Within ML-r2SCAN meta-GGA, the ZrO2–crystalline Al3Cu interface (remark: a learned potential made the glass) is found to have a rigid work of separation of 2.09 J/m². Within ML-r2SCAN meta-GGA, the SiO2–crystalline Mo3Ta interface (remark: a learned potential made the glass) is found to have a rigid work of separation of 1.88 J/m². Within ML-r2SCAN meta-GGA, the HfO2–largely disordered Zr3Mo interface (remark: a learned potential made the glass) is found to have a rigid work of separation of 3.81 J/m². Within ML-r2SCAN meta-GGA, the HfO2–Zr3Y interface, interfacial oxygen 2 nm⁻² (remark: a learned potential made the glass) is found to have a rigid work of separation of 3.79 J/m². the HfO2–PtOs interface was studied in ML-r2SCAN meta-GGA (remark: a learned potential made the glass), where its rigid work of separation equals 1.76 J/m². Within ML-r2SCAN meta-GGA, the ZrO2–NbNi interface (remark: a learned potential made the glass) is found to have a rigid work of separation of 3.05 J/m². Within ML-r2SCAN meta-GGA, the ZrO2–MoW interface (remark: a learned potential made the glass) is found to have a rigid work of separation of 2.97 J/m². the ZrO2–largely disordered Ca3Mo interface, interfacial oxygen 7 nm⁻² was studied in ML-r2SCAN meta-GGA (remark: a learned potential made the glass), where its rigid work of separation equals 3.48 J/m². the HfO2–Ta3Au interface was studied in ML-r2SCAN meta-GGA (remark: a learned potential made the glass), where its rigid work of separation equals 2.59 J/m². the SiO2–Al3Re interface was studied in ML-r2SCAN meta-GGA (remark: a learned potential made the glass), where its rigid work of separation equals 0.90 J/m². Within ML-r2SCAN meta-GGA, the ZrO2–RuSn interface, interfacial oxygen 7 nm⁻² (remark: a learned potential made the glass) is found to have a rigid work of separation of 2.17 J/m². the SiO2–Mo3Ca interface was studied in ML-r2SCAN meta-GGA (remark: a learned potential made the glass), where its rigid work of separation equals 2.26 J/m². Within ML-r2SCAN meta-GGA, BaNb on amorphous SiO2 (remark: a learned potential made the glass) is found to have a rigid work of separation of 2.49 J/m². crystalline Zr3MoC4 on amorphous SiO2 was studied in ML-r2SCAN meta-GGA (remark: a learned potential made the glass), where its rigid work of separation equals 1.05 J/m². the HfSiO4–Rh3Al interface, interfacial oxygen 4.5 nm⁻² was studied in ML-r2SCAN meta-GGA (remark: a learned potential made the glass), where its rigid work of separation equals 1.79 J/m². the ZrO2–Zn3Os interface was studied in ML-r2SCAN meta-GGA (remark: a learned potential made the glass), where its rigid work of separation equals 1.14 J/m². the ZrO2–NiTi interface was studied in ML-r2SCAN meta-GGA (remark: a learned potential made the glass), where its rigid work of separation equals 3.72 J/m². crystalline Mo3Sc on amorphous Al2O3 was studied in ML-r2SCAN meta-GGA (remark: a learned potential made the glass), where its rigid work of separation equals 3.52 J/m². the SiO2–Ca3Mo interface was studied in ML-r2SCAN meta-GGA (remark: a learned potential made the glass), where its rigid work of separation equals 3.06 J/m². Within ML-r2SCAN meta-GGA, NiCd on amorphous Al2O3 (remark: a learned potential made the glass) is found to have a rigid work of separation of 0.59 J/m². the HfO2–AgMo interface was studied in ML-r2SCAN meta-GGA (remark: a learned potential made the glass), where its rigid work of separation equals 0.81 J/m². the Al2O3–Ir3Pt interface, interfacial oxygen 2 nm⁻² was studied in ML-r2SCAN meta-GGA (remark: a learned potential made the glass), where its rigid work of separation equals 1.55 J/m². Within ML-r2SCAN meta-GGA, crystalline V3Ta on amorphous SiO2 (remark: a learned potential made the glass) is found to have a rigid work of separation of 2.89 J/m². the HfO2–WBa interface was studied in ML-r2SCAN meta-GGA (remark: a learned potential made the glass), where its rigid work of separation equals 2.23 J/m². Within ML-r2SCAN meta-GGA, the ZrO2–Be interface, interfacial oxygen 7 nm⁻² (remark: a learned potential made the glass) is found to have a rigid work of separation of 3.45 J/m². the ZrO2–crystalline Nb3YC4 interface, interfacial oxygen 7 nm⁻² was studied in ML-r2SCAN meta-GGA (remark: a learned potential made the glass), where its rigid work of separation equals 3.19 J/m². the HfO2–crystalline W3YN4 interface was studied in ML-r2SCAN meta-GGA (remark: a learned potential made the glass), where its rigid work of separation equals 2.06 J/m². the SiO2–Zr3Fe interface was studied in ML-r2SCAN meta-GGA (remark: a learned potential made the glass), where its rigid work of separation equals 2.77 J/m². FeSb on amorphous Al2O3 was studied in ML-r2SCAN meta-GGA (remark: a learned potential made the glass), where its rigid work of separation equals 0.17 J/m². Within ML-r2SCAN meta-GGA, the Al2O3–crystalline MoHf interface, interfacial oxygen 4.5 nm⁻² (remark: a learned potential made the glass) is found to have a rigid work of separation of 2.89 J/m². crystalline Nb3VN4 on amorphous SiO2 was studied in ML-r2SCAN meta-GGA (remark: a learned potential made the glass), where its rigid work of separation equals 0.87 J/m². Within ML-r2SCAN meta-GGA, the HfSiO4–crystalline TaC interface (remark: a learned potential made the glass) is found to have a rigid work of separation of 1.28 J/m².